Estimates from a network trained on simulations for real and hypothetical materials (not simulated directly)

Q: What does ML-r²SCAN+rVV10 give for tetragonal SnMgAg2S4 (I-4) (at 300 K)?
A: The isochoric heat capacity is 1.60 MJ/(m³ K).

Q: What does ML-r²SCAN+U+rVV10 give for orthorhombic ruthenium dibromide (Pbam) (at 300 K)?
A: The isochoric heat capacity is 1.61 MJ/(m³ K).

Task: estimate the ML-r²SCAN+rVV10 result for tetragonal BiSrSe2H (P4/nmm) (at 300 K).
Answer: isochoric heat capacity 1.48 MJ/(m³ K)

Q: What does ML-r²SCAN+rVV10 give for rhombohedral MgK4As2 (R-3m) (at 300 K)?
A: The isochoric heat capacity is 1.10 MJ/(m³ K).

Task: estimate the ML-r²SCAN+rVV10 result for monoclinic BiCa2F (P21/c) (at 300 K).
Answer: isochoric heat capacity 1.51 MJ/(m³ K)

Task: estimate the ML-r²SCAN result for hexagonal Yb4OCl6 (P63mc) (at 300 K).
Answer: isochoric heat capacity 1.73 MJ/(m³ K)

Q: What does ML-r²SCAN give for orthorhombic MgTeO4 (Pnc2) (at 300 K)?
A: The isochoric heat capacity is 2.71 MJ/(m³ K).

Q: What does ML-r²SCAN give for CaB5O7F3 (Cmc21) (at 300 K)?
A: The isochoric heat capacity is 2.14 MJ/(m³ K).